| Crystal | Symmetry | Functional | Imaginary part of the interband dielectric function at 0.75 eV |
|---|---|---|---|
| Y2AuAl2 | P4/mbm | ML-r2SCAN meta-GGA | 32.0 |
| TiCo2Ge2 | I4/mmm | ML-r2SCAN meta-GGA | 38.8 |
| Zr3ZnGa3 | C2/m | ML-r2SCAN meta-GGA | 39.6 |
| SrAgGe | Pnma | ML-r2SCAN meta-GGA | 16.9 |
| SrCuIn4 | Cmcm | ML-r2SCAN meta-GGA | 74 |
| Hf6RhGe2 | P-62m | ML-r2SCAN meta-GGA | 37.6 |
| Ca3PrZn4 | P-1 | ML-r2SCAN meta-GGA | 56 |
| CrFeSc6 | P4/mmm | ML-r2SCAN meta-GGA | 33.6 |
| Sr2Pd3AgSb4 | P-4m2 | ML-r2SCAN meta-GGA | 44.0 |
| CaPd5Ge2 | Immm | ML-r2SCAN meta-GGA | 45.0 |
| MgAg | Pm-3m | ML-r2SCAN meta-GGA | 7.4 |
| CrCo2Pt | P4/mmm | ML-r2SCAN meta-GGA | 32.3 |
| YPdP | I41md | ML-r2SCAN meta-GGA | 10.5 |
| CaCoAs2 | P4/nmm | ML-r2SCAN meta-GGA | 26.7 |
| Hf3ZnGa3 | C2/m | ML-r2SCAN meta-GGA | 39.6 |
| Ti2ZrN | R3m | ML-r2SCAN meta-GGA | 41.7 |
| Sc6Fe2Ru | Immm | ML-r2SCAN meta-GGA | 40.3 |
| Sc3Ga6Pt | Immm | ML-r2SCAN meta-GGA | 39.8 |
| Mg2Mn9Ag | P4/mmm | ML-r2SCAN meta-GGA | 39.5 |
| Ag6Ga5 | C2/m | ML-r2SCAN meta-GGA | 96 |
| LaNiZnPd | R3m | ML-r2SCAN meta-GGA | 49.0 |
| La2Pt4Cu3Ge | P-4m2 | ML-r2SCAN meta-GGA | 50.7 |
| La8CoIr2 | C2/m | ML-r2SCAN meta-GGA | 51 |
| Hf2Mg6ZnNi3 | P4mm | ML-r2SCAN meta-GGA | 54 |
| Hf4Zn2Ga5 | P2/m | ML-r2SCAN meta-GGA | 40.0 |
| Zn16Sn4MoRh3 | P3m1 | ML-r2SCAN+rVV10 | 45.1 |
| Ti2MnPt | P4/mmm | ML-r2SCAN meta-GGA | 39.3 |
| Ca2Rh4InSn3 | P-4m2 | ML-r2SCAN meta-GGA | 54 |
| Cr4Mo4W | P-1 | ML-r2SCAN meta-GGA | 49.8 |
| ScAl7Ga9Au4 | Amm2 | ML-r2SCAN meta-GGA | 84 |
| La2RhTe | R-3m | ML-r2SCAN+rVV10 | 5.4 |
| BaRhIr2 | I4/mmm | ML-r2SCAN meta-GGA | 39.1 |